# Estimates from a network trained on simulations for possibly hypothetical materials (not first-principles results)

With ML-r2SCAN, we obtain for crystalline Tc on amorphous ZrO2 (remark: a learned potential made the glass; this method failed a lab check) an effective work function of the metal on the dielectric of 4.24 eV.
Calculations on the interface between crystalline TaNiC2 and a-ZrO2 with ML-r2SCAN (remark: a learned potential made the glass; this method failed a lab check) yield an effective work function of the metal on the dielectric of 4.29 eV.
With ML-r2SCAN, we obtain for the interface between Sn3Ti and a-HfO2 (remark: a learned potential made the glass; this method failed a lab check) an effective work function of the metal on the dielectric of 3.96 eV.
Calculations on the interface between crystalline SrW and a-ZrO2 with ML-r2SCAN (remark: a learned potential made the glass; this method failed a lab check) yield an effective work function of the metal on the dielectric of 3.50 eV.
With ML-r2SCAN, we obtain for the interface between In3Cu and a-HfO2 (remark: a learned potential made the glass; this method failed a lab check) an effective work function of the metal on the dielectric of 4.03 eV.
Calculations on the interface between crystalline PtW and a-Al2O3 with ML-r2SCAN (remark: a learned potential made the glass; this method failed a lab check) yield an effective work function of the metal on the dielectric of 4.87 eV.
With ML-r2SCAN, we obtain for the interface between largely disordered Hf3Rh and a-ZrO2, with 4.5 interfacial O atoms per nm² (remark: a learned potential made the glass; this method failed a lab check) an effective work function of the metal on the dielectric of 3.55 eV.
With ML-r2SCAN, we obtain for the interface between CoIn and a-HfO2 (remark: a learned potential made the glass; this method failed a lab check) an effective work function of the metal on the dielectric of 4.01 eV.
With ML-r2SCAN, we obtain for the interface between largely disordered Ta3Be and a-Al2O3 (remark: a learned potential made the glass; this method failed a lab check) an effective work function of the metal on the dielectric of 3.87 eV.
Calculations on the interface between Si3Cu and a-SiO2 with ML-r2SCAN (remark: a learned potential made the glass; this method failed a lab check) yield an effective work function of the metal on the dielectric of 4.10 eV.
With ML-r2SCAN, we obtain for the interface between V3Tc and a-Al2O3, with 4.5 interfacial O atoms per nm² (remark: a learned potential made the glass; this method failed a lab check) an effective work function of the metal on the dielectric of 4.25 eV.
Calculations on the interface between crystalline V3Al and a-HfO2 with ML-r2SCAN (remark: a learned potential made the glass; this method failed a lab check) yield an effective work function of the metal on the dielectric of 3.78 eV.